Machine-learning estimates for possibly hypothetical materials (not first-principles results).

1. cubic Hf$_3$Zr$_3$W$_2$N$_{12}$ (I4$_1$32), (110)-oriented surface, from the bulk band edges: ML-hybrid DFT (HSE06) E$_{vac}$ − E$_{VBM}$ 5.5 eV